Estimates, from a fitted model

For each compound: ML-estimated polycrystalline Young's modulus [GPa]; ML-estimated bulk modulus [gigapascals]; ML-estimated formation energy [eV per atom]; ML-estimated hardness [GPa]
Ti0.83V0.17C = 470 247 -0.89 32
MoNbMn = 240 213 -0.10 8
Fe3.55Ge0.45As0.95 = 140 130 -0.13 5.3
Fe0.98Mg0.02 (Im-3m, No. 229) = 200 158 0.01 2.9
ScTiNbVMoC5 = 430 249 -0.66 25
Ti6Be7V4N3 = 300 176 -0.68 11
Ti0.91V0.09C = 460 248 -0.94 32
B0.9Ga0.1P = 310 156 -0.50 23
Eu2Si2O7 = 150 129 -3.37 9
Ce3Ga2Cu2C3 = 130 101 -0.46 6.2
Ta0.57V0.43C = 500 315 -0.67 33
Ni0.67Ir0.33 = 300 249 0.00 2.0
Hf0.2Ru0.8 = 300 251 -0.21 4.1
Fe9Co = 200 157 -0.02 2.8
Ba2YNi3O7 (Pmmm, No. 47) = 160 119 -2.29 7.7
Ti3Si0.3Ge0.7C2 = 320 178 -0.90 3.1